Machine-learning estimates, not calculations

Compound	Symmetry	System	Theory	Result
wurtzite AlN	-	P–vacancy complex (P_Al–V_N)	estimated DFT-HSE06	binding energy (positive if they attract) (Fermi level at mid-gap) -0.3 eV
monoclinic HfO2	P21/c	N on O's site next to Te on O's site	ML-estimated DFT-HSE06	binding energy (positive if they attract) (N_O(+3) + Te_O(+2) → N_O–Te_O(+5)) 1.75 eV
diamond cubic Si	No. 227	Ga–Ta complex (Ga_Si–Ta_Si)	ML-estimated DFT-HSE06	binding energy (positive if they attract) (Fermi level at mid-gap) 0.74 eV
corundum (Al2O3)	-	Sc–Zn complex (Sc_Al–Zn_Al)	estimated DFT-HSE06	binding energy (positive if they attract) (Sc_Al(0) + Zn_Al(0) → Sc_Al–Zn_Al(0)) 0.2 eV
alpha-SnO	P4/nmm	Al on Sn's site next to Nb on Sn's site	surrogate DFT-HSE06	binding energy (positive if they attract) (between neutral defects) 0.58 eV
Si2N2O	No. 36	S–H complex (S_N–H_i)	ML-DFT-HSE06	binding energy (positive if they attract) (S_N(+1) + H_i(+1) → S_N–H_i(+2)) -0.68 eV
wurtzite ZnO	No. 186	La–Ni complex (La_Zn–Ni_i)	estimated DFT-HSE06	binding energy (positive if they attract) (La_Zn(+1) + Ni_i(+1) → La_Zn–Ni_i(+2)) -0.5 eV
alpha-quartz GeO2	P3121	C on O's site next to Hf on Ge's site	ML-estimated DFT-HSE06	binding energy (positive if they attract) (C_O(-1) + Hf_Ge(0) → C_O–Hf_Ge(-1)) 0 eV
beta-Ga2O3	No. 12	Ti–Cr complex (Ti_Ga–Cr_i)	surrogate DFT-HSE06	binding energy (positive if they attract) (Ti_Ga(0) + Cr_i(0) → Ti_Ga–Cr_i(0)) 0.12 eV
zinc-blende GaAs	F-43m	Sb on Ga's site next to interstitial Be	surrogate DFT-HSE06	binding energy (positive if they attract) (Sb_Ga(+2) + Be_i(+2) → Sb_Ga–Be_i(+4)) -1.46 eV
zircon-type ZrSiO4	-	Na–vacancy complex (Na_Zr–V_Si)	ML-estimated DFT-HSE06	binding energy (positive if they attract) (Na_Zr(0) + v_Si(0) → Na_Zr–v_Si(0)) 1.58 eV
zinc-blende GaP	No. 216	I–Ta complex (I_P–Ta_Ga)	estimated DFT-HSE06	binding energy (positive if they attract) (between neutral defects) 0.98 eV
beta-Si3N4	P63/m	O on N's site next to Zr on Si's site	ML-DFT-HSE06	binding energy (positive if they attract) (O_N(+1) + Zr_Si(0) → O_N–Zr_Si(+1)) 0.71 eV
2H-MoS2	-	Li–H complex (Li_Mo–H_i)	estimated DFT-HSE06	binding energy (positive if they attract) (Li_Mo(-3) + H_i(+1) → Li_Mo–H_i(-2)) 2.07 eV